{"compound": "gadolinium metaborate (GdB3O6)", "space_group": "I41/a", "system": "(001)-oriented surface", "method": "ML-DFT-r2SCAN", "VBM depth below vacuum [eV]": 7.1}
{"compound": "lanthanum oxycarbonate (La2O2(CO3))", "space_group": "Cmcm", "system": "(110)-oriented surface", "method": "ML-DFT-r2SCAN", "VBM depth below vacuum [eV]": 6.1}